Machine-learning estimates for possibly hypothetical materials (not simulated directly):

ML-HSE06 hybrid DFT predicts that orthorhombic Li4SiS4 in No. 63 has an estimated band gap of 4.2 eV.
ML-r2SCAN+rVV10 predicts that a (101) slab of tetragonal magnesium antimonide (Mg3Sb2) in No. 137 has an ionization energy of 4.4 eV.
an ML model of the study of a defect (r2SCAN+rVV10, against HSE06's band edges) predicts that interstitial Ne in In3GaAs4 in P-43m (remark: further charges may be stable) has a defect's formation energy in mid-gap, under the growth that favours it of 1.2 eV.
ML-RPBE gives a (001) slab of monoclinic KGe8As3 in No. 11 an adsorption energy of H by RPBE of 0.7 eV.
ML-r2SCAN+rVV10 gives rhombohedral CsRb3Se2H2I2 in No. 166 an estimated band gap of 3.5 eV.
ML-r2SCAN, quasi-harmonic to first order gives rhombohedral InCaBO4 in No. 148 a mean linear thermal expansion at 300 K by r2SCAN of 4 10⁻⁶/K.
ML-r2SCAN+rVV10 gives the orthorhombic ZnCl2(100)/rhombohedral RbLaSe2(10-14) interface (remark: this method failed a lab check) a work of separation of 0.7 J/m².
ML-r2SCAN meta-GGA predicts that a-Al23Cu67Nb10 (remark: a learned potential made the glass) has a density of 7.4 g/cm³.